Rough figures, taken from calculations and perturbed at random.

Note that the approximate r²SCAN maximum saddle-point energy of jumps in which the solute moves for Ge migration by the vacancy mechanism in Y2O3 (Ia-3, bixbyite, on Y's site, paired with a vacancy of Y, charge -2) is about 2.12 eV.
Approximate HSE06 | Be-vacancy-assisted migration of Be-site Mg in wurtzite BeO (P6_3mc, no. 186, -2 charge state) | maximum saddle-point energy of jumps in which the solute moves | 0.41 eV
The approximate r²SCAN result for the maximum saddle-point energy of jumps in which the solute moves of Ag-vacancy-assisted migration of Ag-site Mo in fcc Ag (Fm-3m, no. 225) is 1.09 eV.
The approximate r²SCAN data give the maximum saddle-point energy of jumps in which the solute moves for C-vacancy-assisted migration of C-site N in 3C-SiC (F-43m, no. 216, +2 charge state, unpaired electrons: 1) as about 4.5 eV.
The maximum saddle-point energy of jumps in which the solute moves that approximate r²SCAN assigns to Si-vacancy-assisted migration of Si-site Te in 4H-SiC (P6_3mc, no. 186, +1 charge state, unpaired electrons: 1) is 4.80 eV.
The approximate HSE06 value of the maximum saddle-point energy of jumps in which the solute moves for O-vacancy-assisted migration of O-site C in bixbyite In2O3 (Ia-3, no. 206, neutral) (remark: r2SCAN's barrier changed by -0.36 eV from the smaller supercell to the larger, so it may not be converged in the cell's size) is about 2.5 eV.
Using approximate HSE06, we find that the maximum saddle-point energy of jumps in which the solute moves for Mg migration by the vacancy mechanism in TiO2 (P42/mnm, rutile, on Ti's site, paired with a vacancy of Ti, charge -6) (remark: 1 of the search's elastic bands or relaxations gave no result, which could hide a lower path; The guest and the vacancy have formal charges of one sign, so they may repel, and be kept together only by the definition) is 1.43 eV.
For Ir-vacancy-assisted migration of Ir-site Al in fcc Ir (Fm-3m, no. 225), approximate r²SCAN gives the maximum saddle-point energy of jumps in which the solute moves as 0.52 eV.
As for Sn migration by the vacancy mechanism in HfO2 (P21/c, monoclinic, on Hf's site, paired with a vacancy of Hf, charge -4), the maximum saddle-point energy of jumps in which the solute moves with approximate HSE06 comes out at 3.02 eV.
The short answer is that the approximate r²SCAN maximum saddle-point energy of jumps in which the solute moves for vanadium migration by the vacancy mechanism in Ru (P63/mmc, hcp, on Ru's site, paired with a vacancy of Ru) is about 1.4 eV.
Approximate r²SCAN puts the maximum saddle-point energy of jumps in which the solute moves for Pd migration by the vacancy mechanism in TaC (Fm-3m, rock-salt, on Ta's site, paired with a vacancy of Ta) (remark: The lowest form has the vacancy as far from the guest as the definition allows, so they may repel, and be kept together only by the definition) at about 0.8 eV.
The approximate r²SCAN value of the maximum saddle-point energy of jumps in which the solute moves for B migration by the vacancy mechanism in CoSi2 (Fm-3m, fluorite-type, on Si's site, paired with a vacancy of Si) is about 1.73 eV.
Evaluating the maximum saddle-point energy of jumps in which the solute moves for In-vacancy-assisted migration of In-site B in bixbyite In2O3 (Ia-3, no. 206, -3 charge state) with approximate HSE06 gives about 1.6 eV.
Next is C-vacancy-assisted migration of C-site Sb in diamond-cubic C (Fd-3m, no. 227, -1 charge state) (remark: r2SCAN's barrier changed by -0.91 eV from the smaller supercell to the larger, so it may not be converged in the cell's size), where approximate HSE06 puts the maximum saddle-point energy of jumps in which the solute moves at about 10.3 eV.
For O-vacancy-assisted migration of O-site S in rock-salt MgO (Fm-3m, no. 225, +2 charge state), approximate r²SCAN gives the maximum saddle-point energy of jumps in which the solute moves as 2.36 eV.
Property: maximum saddle-point energy of jumps in which the solute moves; system: Ge-vacancy-assisted migration of Ge-site As in diamond-cubic Ge (Fd-3m, no. 227, -2 charge state, unpaired electrons: 1) (remark: At the lowest form or the saddle a carrier is only weakly bound, and spreads over much of the supercell; The program warned of excitonic_instability at the lowest form or on the highest hop, so an electronic state may not be the lowest); approximate r²SCAN value: about 0.46 eV.
